Machine-learning estimates for real and hypothetical materials.

ML-r2SCAN run on tetragonal Al3Ga2 in P4/mbm, tetragonal finished: plasma frequency = 9.12 eV